A fitted model's guesses.

- triclinic CdNbF6 (space group P-1, No. 2): ML-r²SCAN+U (remark: without LO-TO splitting) top optical phonon 623 cm⁻¹